Machine-learning estimates, not calculations

We ran surrogate r2SCAN+rVV10 on P-6m2 MoC(11-20) on P63/mmc Nb2GaC(0001) and found that its interface separation energy is 5.04 J m-2.

We ran surrogate r2SCAN+rVV10 on VN(100) (Fm-3m) grown on RbI(100) (Fm-3m) (remark: this method failed a lab check: work of separation) and found that its interface separation energy is 0.36 J m-2.

We ran surrogate r2SCAN+rVV10 on P42/mnm TiO2(100) on R-3m Bi4Te3(10-14) and found that its interface separation energy is 0.5 J m-2.

When Fm-3m TaC(100) on Pnma Ni2Si(100) is calculated with surrogate r2SCAN+rVV10, the interface separation energy is 3.57 J m-2.